Th2CuB10(021) surface [Pbam, #55] by ML-RPBE → O adsorption energy (RPBE) -1.77 eV
Hf$_{7}$Cr$_{2}$B$_{11}$ [Cmcm], (010) surface plane by ML-RPBE → N adsorption energy (RPBE) -2.39 eV
PdAu2 [P1], (1-11) surface by ML-RPBE → C adsorption energy (RPBE) 3.23 eV
Pt2VGe [Pmma], (100) surface by ML-r2SCAN → OH adsorption energy using the regularized-restored SCAN (r²SCAN) functional -0.94 eV